Surrogate-model predictions for real and hypothetical materials.

compound, symmetry, system, theory, work function [eV]
ZrSi, Pnma, (301) surface, ML-r²SCAN, 3.72
YZnGe₂(100) surface, I4/mmm, -, ML-r²SCAN, 3.97
Cu₃NiGe₇Pd₃Rh₃(01-14) surface, P-3m1, -, ML-r²SCAN, 4.79
Ba₂Cd₃In(100) surface, Cm, -, ML-r²SCAN, 2.47
Ag2Pt3In2, Ibam, (141) surface, ML-r²SCAN, 4.61
YRh3C, P21, (001) surface, ML-r²SCAN, 3.97
Sc₂Si(321) surface, I4/mcm, -, ML-r²SCAN, 3.43
Ru₄Al₃B₂(102) surface, P4/mmm, -, ML-r²SCAN, 4.71